## ZrIr2/Si (001) metal-semiconductor junction
ML-r²SCAN results
interface energy: -0.02 J/m²

## Ca4PdO5 (I4/m, no. 87)
ML-r²SCAN results
shear modulus: 72 GPa

## WN on InGaP2(001)
ML-r²SCAN results
interface energy: -1.10 J/m²

## LiNbO2 (0001)/Ba2NF (10-14) interface
ML-r2SCAN+rVV10 with HSE06 band edges results
valence offset (film less substrate): 0.52 eV

## CuZn(110) on SrO(110) (rock salt structure)
ML-r2SCAN+rVV10 with HSE06 band edges results
electron barrier: 1.69 eV

## Cd4SeS3 (R3m), Zn on Se's site
ML-r2SCAN+rVV10 with HSE06 band edges results
remark: further charges may be stable
transition level above valence band (0/-1): 1.95 eV

## ScTi2Mn (114) (Immm, no. 71)
ML-r²SCAN results
surface energy: 1.73 J/m²

## PdSi/N-terminated diamond (001) metal-semiconductor junction
ML-r2SCAN with HSE06 band edges results
remark: this method failed a lab check
electron barrier: 3.21 eV

## LiRaPO4 (P31c, no. 159)
ML-r²SCAN results
mean electron effective mass: 0.48 electron masses

## CuCoMnO4 (P4_122, no. 91)
ML-r2SCAN+U and HSE06 results
static dielectric constant: 16.1

## Dy3CuGeSe7 (P6_3, no. 173), Vac_Cu
ML-r2SCAN with HSE06 band edges results
remark: further charges may be stable; 4f levels left out
transition level above valence band (0/-1): 0.18 eV

## YMg2Pd5 (I4/mmm, no. 139)
ML-GGA-PBEsol results
resistivity at 300 K: 8.2 μΩ cm

## La/AlN (000-1) metal-semiconductor junction
ML-r2SCAN with HSE06 band edges results
remark: this method failed a lab check
electron barrier: 2.44 eV

## MgCdSb (F-43m, no. 216)
ML-r²SCAN results
resistivity at 300 K: 27.6 μΩ cm

## YCrZn2 (112) (Cmcm, no. 63)
ML-r²SCAN results
work function: 3.73 eV

## Sr3CdB8S16 (P222, no. 16)
ML-DD-RSH-CAM with spin-orbit coupling results
predicted band gap: 4.00 eV

## TaRhO (Pmmn, no. 59)
ML-r²SCAN results
predicted band gap: 0.00 eV

## tetragonal GeO2 (110) covered by ScGe (001)
ML-r2SCAN+rVV10 results
remark: this method failed a lab check
work of separation: 1.72 J/m²

## HfSn/CdSe (10-10) metal-semiconductor junction
ML-r2SCAN with HSE06 band edges results
remark: this method failed a lab check
electron barrier: -0.26 eV

## two-layer CsMg5Br11
ML-r2SCAN+rVV10 results
remark: this method failed a lab check
work of separation: 0.217 J/m²

## amorphous As97Sc3 oxide
an ML model of a learned potential results
density: 3.52 g/cm³

## AuCrSe2 (R-3m, no. 166)
ML-r2SCAN+D4 results
formation energy: -0.55 eV per atom

## V2Pb3Se3O9 (C2/c, no. 15), neutral Va_O, in the oxygen-rich limit
ML-r2SCAN+rVV10 results
formation energy: 2.87 eV

## Co2Sb (I4/mmm, no. 139)
ML-r²SCAN results
predicted band gap: 0.00 eV